Estimates, from a fitted model

For each compound: ML-estimated mean atomic volume [Å³/atom]; ML-estimated Debye temperature [K]
K2O7Sb4: 19.18 218
K2CuCl4: 26.9 189
CaCeO8S2: 12.76 422
C9CoI2H9N2: 13.28 213
Ir5Mg2SiY2: 16.52 288
Si7Ni16Sb6: 13.89 331
Ge3K2Sb3: 31.0 198
GdPdSi: 19.00 266
H8B5: 9.79 308
O8TcY3: 12.46 463
ErVH4C6NO6: 11.45 345
N18Rb3Sc: 16.73 259
Ge2Ni2O7Sr: 12.67 412
Cl5Rb3Zn: 31.0 166
N7RuTb3: 12.55 429
BaNaNdO9Si3: 14.12 433
MnSiTa: 13.82 419
B4H9P: 9.91 310
GdNaO7P2: 12.67 430
GaHoO3: 11.61 495
Cl4CsP: 32.2 133
VBiRu2O8 (space group P21/c): 11.85 387
Na2Se0.9Te0.1O4: 13.89 357
Na2O5Ti2: 12.69 525